Surrogate-model predictions

ML-r²SCAN+rVV10 gives I4/mmm MoSi$_{2}$(101) grown on P$\bar{3}$m1 Ta$_{2}$C(0001) a work of separation (WoS) of 4.98 J m⁻².
ML-r²SCAN+rVV10 predicts that Fm$\bar{3}$m Pt(111) grown on P2$_{1}$/m Ta$_{2}$Se$_{3}$(10$\bar{1}$) has a work of separation (WoS) of 1.51 J m⁻².
ML-r²SCAN+rVV10 predicts that Fd$\bar{3}$m YIr$_{2}$(100) grown on I4$_{1}$/a SrMoO$_{4}$(001) (remark: this method failed a lab check: work of separation) has a work of separation (WoS) of 1.75 J m⁻².
ML-r²SCAN+rVV10 predicts that Fd$\bar{3}$m YPt$_{2}$(110) grown on Pm$\bar{3}$m PdCu$_{3}$(110) has a work of separation (WoS) of 3.91 J m⁻².
ML-r²SCAN+rVV10 predicts that I4/m Nb$_{5}$Te$_{4}$(110) grown on P6$_{3}$/mmc Co(10$\bar{1}$1) has a work of separation (WoS) of 1.94 J m⁻².
ML-r²SCAN+rVV10 predicts that P4/mmm TiAl(101) grown on Im$\bar{3}$m Fe(110) has a work of separation (WoS) of 4.55 J m⁻².
ML-r²SCAN+rVV10 gives Pm$\bar{3}$m LuPd(110) grown on Fm$\bar{3}$m Ca(100) a work of separation (WoS) of 1.48 J m⁻².
ML-r²SCAN+rVV10 gives Fm$\bar{3}$m ScS(100) grown on P$\bar{6}$m2 NbN(10$\bar{1}$1) a work of separation (WoS) of 2.69 J m⁻².
ML-r²SCAN+rVV10 gives Fm$\bar{3}$m Ir(110) grown on P$\bar{3}$m1 Sm$_{2}$O$_{2}$Se(01$\bar{1}$1) (remark: this method failed a lab check: work of separation) a work of separation (WoS) of 1.98 J m⁻².
ML-r²SCAN+rVV10 gives Fm$\bar{3}$m NaF(100) grown on Pnma SrSnO$_{3}$(001) a work of separation (WoS) of 0.64 J m⁻².
ML-r²SCAN+rVV10 predicts that Fm$\bar{3}$m La(111) grown on P$\bar{6}$m2 TaN(11$\bar{2}$0) has a work of separation (WoS) of 3.12 J m⁻².
ML-r²SCAN+rVV10 gives Pm$\bar{3}$m TiIr$_{3}$(100) grown on Pnma PbBr$_{2}$(001) (remark: this method failed a lab check: work of separation) a work of separation (WoS) of 1.47 J m⁻².
ML-r²SCAN+rVV10 gives Fd$\bar{3}$m HfMo$_{2}$(100) grown on Imm2 Cu$_{2}$SnTe$_{3}$(101) a work of separation (WoS) of 3.04 J m⁻².
ML-r²SCAN+rVV10 gives Pm$\bar{3}$m SrTiO$_{3}$(110) grown on P$\bar{4}$m2 Si$_{3}$Ge(112) [diamond structure (110)] a work of separation (WoS) of 1.92 J m⁻².
ML-r²SCAN+rVV10 gives R-3m NaInSe2(10-14) on Pnma SrHfO3(101) a work of separation (WoS) of 1.02 J m⁻².
ML-r²SCAN+rVV10 gives Pm-3m SrMg(110) on I41/amd Sn(100) a work of separation (WoS) of 1.49 J m⁻².